Estimates from a network trained on simulations for materials that may not exist (not simulated directly)

InLaMgNa2Te4 (I-42m, tetragonal) was studied in ML-r²SCAN, quasi-harmonic to first order, where its mean linear thermal expansion coefficient at room temperature from r2SCAN equals 22.4 ppm/K.
C5Co4Zr2 (R-3m, rhombohedral) was studied in ML-r²SCAN, where its α_V/3 at room temperature equals 6.9 ppm/K.
TiNb7O12 (Pm) was studied in ML-r²SCAN, quasi-harmonic to first order, where its mean linear thermal expansion coefficient at room temperature from r2SCAN equals 5.1 ppm/K.
Within ML-r²SCAN, MgPtSi (Pnma, orthorhombic) is found to have an α_V/3 at room temperature of 12.4 ppm/K.